Estimates, from a fitted model

For each compound: ML-estimated Debye temperature θ_D [K]; ML-estimated enthalpy of formation [eV/atom]; ML-estimated atomic volume [Å³ per atom]; ML-estimated heat conductivity [W m⁻¹ K⁻¹]; ML-estimated coefficient of linear thermal expansion [ppm/K]
InP0.82Sb0.18, 271, -0.29, 27, 9, 4.7
lanthanum molybdenum aluminum carbide LaMo2Al2C, 375, -0.40, 17.0, 4.7, 8.2
LaHoSSeO, 265, -3.0, 22, 2.3, 10.4
barium silver tin telluride BaAg2SnTe4, 142, -0.64, 33, 0.48, 17.1
Li3CoGa2 intermetallic, 337, -0.31, 14.3, 19, 23.4
EuNiBi2, 161, -0.54, 25, 10, 17.2
TiTa2Mo intermetallic (Im-3m, No. 229), 292, -0.12, 17.2, 34, 7.3
Ta2NbC3, 642, -0.75, 11.0, 48, 7.2
ZnTb6Mo6, 217, -0.05, 22, 9, 8.7
FeGeAu, 230, -0.02, 15.1, 7.6, 16.1
Zr2Ni0.72Fe0.28 intermetallic, 227, -0.32, 18.7, 8, 12.3
Ga2GeO5, 524, -2.2, 11.8, 6.3, 6.6
praseodymium cobalt carbide PrCo3C2, 455, -0.24, 12.0, 5.6, 8.8
Dy3S, 220, -1.1, 26, 5.9, 11.6
BaBCl5, 193, -2.0, 27, 0.9, 28.0
Zr0.8Hf0.2As1.58Se0.39, 342, -1.1, 19.4, 4.0, 11.3